Learned estimates of DFT results.

an ML model of the study of adsorption in HSE06 (starting from r²SCAN's structures) run on LaZr₄C₆(130) (Cmcm) finished: adsorption energy of CO by HSE06 = -2.13 eV